Estimates, from a fitted model

# ML-estimated elastic constant C11 [GPa]; ML-estimated formation enthalpy [eV/atom]
F6NiW, 57 -2.5
CuSi, 180 -0.04
Fm-3m CsRbCl2, 36 -2.3
Na2ZnTe2, 43 -0.9
SrDy6MgC2O15, 220 -3.3
Ta0.75W0.25, 320 -0.05
Ba3Sb2PbO9, 180 -2.3
R-3 MnMg(CO3)2, 240 -2.1
Fm-3m CsCl0.35F0.65, 38 -2.6
MoNbTe, 190 -0.27
I4_1/acd Zn2.3Ca0.7As2, 120 -0.58
YbSm2PO7, 260 -3.6
Zn3Co, 180 -0.12
R-3m As6Se, 100 -0.02
Sc0.1458Al1.98Fe0.47Ca0.12Mn2.2842Si3O12, 310 -3.0
Sr4Sn3O10, 260 -2.7
Ce2SeBr4, 62 -2.3
Fm-3m Ni0.21Pd0.79, 230 -0.03
Ho2Ge2Te7, 66 -0.76
TaTeV, 170 -0.33
Sr3ScB9O18, 150 -3.0
SeO, 25 -0.55
BaZr2Mn2IF13, 80 -3.5
LaCo2B2C, 280 -0.44
H1.8F0.2, 3.3 -0.15
Dy2.3CoMg2.7, 80 -0.15
Pr0.2Ce0.8B6, 460 -0.54
Al2Ag2SnSe5, 62 -0.62
Mg0.99Mn0.01O2H2, 160 -1.9
Fe3N2, 290 -0.16
Cs2KSmBr6, 31 -2.2
Ru0.02Mo0.98, 460 -0.01